Surrogate-model predictions

We ran ML-r2SCAN+rVV10 on Fm-3m Cu(110) on Pnma Ir2Si(100) and found that its ideal work of separation is 4.26 J/m².

When Mo(110) (Im$\bar{3}$m) grown on TaBO$_{4}$(110) (I4$_{1}$/amd) is calculated with ML-r2SCAN+rVV10 (remark: this method failed a lab check: work of separation), the ideal work of separation is 2.32 J/m².

When YPt$_{2}$(111) (Fd$\bar{3}$m) grown on BaI$_{2}$(001) (Pnma) is calculated with ML-r2SCAN+rVV10 (remark: this method failed a lab check: work of separation), the ideal work of separation is 0.9 J/m².

When the Y$_{2}$Si$_{2}$O$_{7}$(110)–Pd(001) interface is calculated with ML-r2SCAN+rVV10 (remark: this method failed a lab check: a work of adhesion's change between two substrates), the ideal work of separation is 1.16 J/m².

We ran ML-r2SCAN+rVV10 on Ag(111) (Fm$\bar{3}$m) grown on Mg(0001) (P6$_{3}$/mmc) and found that its ideal work of separation is 1.79 J/m².

When LaPb$_{3}$(100) (Pm$\bar{3}$m) grown on YZn(110) (Pm$\bar{3}$m) is calculated with ML-r2SCAN+rVV10, the ideal work of separation is 1.91 J/m².

When V$_{3}$B$_{2}$(100) (P4/mbm) grown on BaAg$_{2}$(011) (Imma) is calculated with ML-r2SCAN+rVV10, the ideal work of separation is 2.11 J/m².

We ran ML-r2SCAN+rVV10 on Ni(100) (Fm$\bar{3}$m) grown on WSe$_{2}$(0001) (P6$_{3}$/mmc) (remark: this method failed a lab check: work of separation) and found that its ideal work of separation is 1.3 J/m².

When TaB$_{2}$(10$\bar{1}$1) (P6/mmm) grown on Cs(110) (Im$\bar{3}$m) is calculated with ML-r2SCAN+rVV10, the ideal work of separation is 0.83 J/m².

When the PbF$_{2}$(111)–Al(001) interface is calculated with ML-r2SCAN+rVV10 (remark: this method failed a lab check: a work of adhesion's change between two substrates), the ideal work of separation is 0.95 J/m².

We ran ML-r2SCAN+rVV10 on SrNbO$_{3}$(010) (Pnma) grown on Ca$_{3}$WO$_{6}$(001) (P2$_{1}$/c) (remark: this method failed a lab check: work of separation) and found that its ideal work of separation is 2.92 J/m².

We ran ML-r2SCAN+rVV10 on Pt$_{2}$Ge$_{3}$(100) (Pnma) grown on Sc$_{2}$O$_{2}$S(0001) (P6$_{3}$/mmc) (remark: this method failed a lab check: work of separation) and found that its ideal work of separation is 0.87 J/m².

We ran ML-r2SCAN+rVV10 on TiB$_{2}$(10$\bar{1}$2) (P6/mmm) grown on MgO(100) (Fm$\bar{3}$m) (remark: this method failed a lab check: work of separation) and found that its ideal work of separation is 1.9 J/m².

When Fm-3m Co2FeAl(100) on R32 Ni3Se2(10-11) is calculated with ML-r2SCAN+rVV10, the ideal work of separation is 2.4 J/m².

We ran ML-r2SCAN+rVV10 on ZrTe(10$\bar{1}$0) (P$\bar{6}$m2) grown on Bi$_{2}$Al$_{4}$O$_{9}$(001) (Pbam) (remark: this method failed a lab check: work of separation) and found that its ideal work of separation is 0.27 J/m².

When I4/mcm V5Si3(100) on P4/nmm InBi(001) is calculated with ML-r2SCAN+rVV10, the ideal work of separation is 2.34 J/m².

We ran ML-r2SCAN+rVV10 on RuO$_{2}$(100) (P4$_{2}$/mnm) grown on AgGaTe$_{2}$(101) (I$\bar{4}$2d) (remark: this method failed a lab check: work of separation) and found that its ideal work of separation is 0.95 J/m².

When Imm2 Cu2SnTe3(010) on R-3c Cr2O3(0001) is calculated with ML-r2SCAN+rVV10 (remark: this method failed a lab check: work of separation), the ideal work of separation is 0.57 J/m².

When NdPt$_{2}$(111) (Fd$\bar{3}$m) grown on PdCoO$_{2}$(01$\bar{1}$2) (R$\bar{3}$m) is calculated with ML-r2SCAN+rVV10, the ideal work of separation is 3 J/m².

We ran ML-r2SCAN+rVV10 on the Nb$_{2}$O$_{5}$(110)–CuPd(110) interface (remark: this method failed a lab check: a work of adhesion's change between two substrates) and found that its ideal work of separation is 1.13 J/m².

We ran ML-r2SCAN+rVV10 on Cu$_{3}$VS$_{4}$(110) (P$\bar{4}$3m) grown on CdP$_{2}$(100) (Pna2$_{1}$) and found that its ideal work of separation is 0.83 J/m².

When PrH$_{2}$(111) (Fm$\bar{3}$m) grown on TaSb$_{2}$(20$\bar{1}$) (C2/m) is calculated with ML-r2SCAN+rVV10, the ideal work of separation is 1.59 J/m².

We ran ML-r2SCAN+rVV10 on HfC(100) (Fm$\bar{3}$m) grown on TlBiTe$_{2}$(0001) (R$\bar{3}$m) (remark: this method failed a lab check: work of separation) and found that its ideal work of separation is 0.46 J/m².

We ran ML-r2SCAN+rVV10 on Co(110) (Fm$\bar{3}$m) grown on Ca$_{2}$Si(100) (Pnma) (remark: this method failed a lab check: work of separation) and found that its ideal work of separation is 2.03 J/m².

When Ti(0001) on CaTiO3(100) (orthorhombic perovskite structure) is calculated with ML-r2SCAN+rVV10 (remark: this method failed a lab check: a work of adhesion's change between two substrates), the ideal work of separation is 2.78 J/m².

When NbIr$_{3}$(111) (Pm$\bar{3}$m) grown on YPt$_{2}$(111) (Fd$\bar{3}$m) is calculated with ML-r2SCAN+rVV10, the ideal work of separation is 4.42 J/m².

When K$_{2}$Se$_{3}$(110) (Cmc2$_{1}$) grown on CuAlO$_{2}$(01$\bar{1}$2) (R$\bar{3}$m) is calculated with ML-r2SCAN+rVV10, the ideal work of separation is 0.52 J/m².

When P-4m2 InGaAs2(100) [zincblende (110)] on Fm-3m NaCl(100) is calculated with ML-r2SCAN+rVV10, the ideal work of separation is 0.3 J/m².

We ran ML-r2SCAN+rVV10 on BaCO$_{3}$(101) (Pnma) grown on ZnO(11$\bar{2}$0) (P6$_{3}$mc) and found that its ideal work of separation is 0.72 J/m².

We ran ML-r2SCAN+rVV10 on LaZn(110) (Pm$\bar{3}$m) grown on Na$_{2}$PtO$_{2}$(010) (Immm) (remark: this method failed a lab check: work of separation) and found that its ideal work of separation is 1.37 J/m².

When LaAlO$_{3}$(11$\bar{2}$0) (R$\bar{3}$c) grown on Ba$_{4}$Sb$_{2}$O(001) (I4/mmm) is calculated with ML-r2SCAN+rVV10, the ideal work of separation is 0.9 J/m².

We ran ML-r2SCAN+rVV10 on Ti$_{8}$C$_{5}$(01$\bar{1}$2) (R$\bar{3}$m) grown on GeS(100) (Pnma) (remark: this method failed a lab check: work of separation) and found that its ideal work of separation is 1.82 J/m².